amorphous aluminum strontium tungsten calcium oxynitride (Sr/(Al+Sr+W+Ca) = 0.18, W/(Al+Sr+W+Ca) = 0.12, Ca/(Al+Sr+W+Ca) = 0.1, N/(N+O) = 0.13) was studied in ML-r2SCAN+rVV10 (remark: a learned potential made the glass), where its Young's modulus equals 95 GPa. Ni0.63Hf0.37 glass (density 2.346 g/cm³) was studied in ML-r2SCAN+rVV10 (remark: a learned potential made the glass), where its Young's modulus equals 127 GPa. Within ML-DFT-r2SCAN, amorphous Ca69Ti21Co10 (remark: a learned potential made the glass; the modulus is about 15% above a fully relaxed glass's) is found to have a Young's modulus of 21.4 GPa. Within ML-r2SCAN+rVV10, melt-quenched amorphous ZrPNbSrOx (Zr:P:Nb:Sr = 32:28:27:13) (remark: a learned potential made the glass) is found to have a Young's modulus of 72 GPa. Within ML-r2SCAN+rVV10, amorphous Al0.2Sb0.12Te0.68 (remark: a learned potential made the glass) is found to have a Young's modulus of 22.1 GPa. Within ML-r2SCAN+rVV10, amorphous Bi0.49Si0.34Ge0.17O1.755 (remark: a learned potential made the glass) is found to have a Young's modulus of 55 GPa. Within ML-r2SCAN+rVV10, amorphous silicon lanthanum oxynitride (La/(Si+La) = 0.07, N/(N+O) = 0.17) (remark: a learned potential made the glass) is found to have a Young's modulus of 89 GPa. amorphous tungsten boron oxynitride (B/(W+B) = 0.17, N/(N+O) = 0.15) was studied in ML-r2SCAN+rVV10 (remark: a learned potential made the glass), where its Young's modulus equals 54 GPa. amorphous Hf0.75Y0.14Nb0.11O1.985 was studied in ML-r2SCAN+rVV10 (remark: a learned potential made the glass), where its Young's modulus equals 139 GPa. amorphous Si0.8La0.1Zr0.1O1.95 was studied in ML-r2SCAN+rVV10 (remark: a learned potential made the glass), where its Young's modulus equals 66 GPa. amorphous Ni0.42Nb0.14B0.44 was studied in ML-DFT-r2SCAN (remark: a learned potential made the glass; the modulus is about 15% above a fully relaxed glass's), where its Young's modulus equals 205 GPa. amorphous Hf0.88Ti0.09Sc0.03O1.98 was studied in ML-r2SCAN+rVV10 (remark: a learned potential made the glass), where its Young's modulus equals 148 GPa.